Formula & Space group & Functional & m*$_h$,∥c [m0] \\
\hline
Tl$_2$CuBr$_5$ & R3 & ML-r²SCAN+rVV10 & 2.7 \\
HfAgIrF$_9$ & Cm & ML-r2SCAN & 7 \\
Rb$_2$LiLaP$_2$ & Ibam & ML-r²SCAN+rVV10 & 0.6 \\
C$_{17}$H$_{18}$FNO & P-1 & ML-r²SCAN+rVV10 & 7 \\
BiEuO$_2$Cl$_2$ & P4mm & ML-r2SCAN & 10 \\
Cu$_3$TaTeSe$_2$S & Cm & ML-r²SCAN+rVV10 & 0.8 \\
CsMnCo$_3$F$_9$ & Pbam & ML-r²SCAN+U & 15 \\
MgICl & P2$_1$/m & ML-r²SCAN+rVV10 & 4 \\
Sr$_4$CrMoO$_8$ & C2/m & ML-r²SCAN+U & 2.8 \\
rubidium potassium indium chloride (RbK2InCl6) & #148 & ML-r²SCAN+rVV10 & 12 \\
AlMoCrO6 & P-31c & ML-r2SCAN & 4 \\
KSrBr$_3$ & R-3 & ML-r²SCAN+rVV10 & 5 \\
CsThAsO & P4/nmm & ML-r2SCAN & 5 \\
Li$_3$In$_3$HfS$_8$ & R-3m & ML-r2SCAN & 2.3 \\
NaZnPO4 & Pna21 & ML-r2SCAN & 8 \\
C$_{16}$H$_{16}$S$_2$O$_4$Zn & P2/c & ML-r²SCAN+rVV10 & 3 \\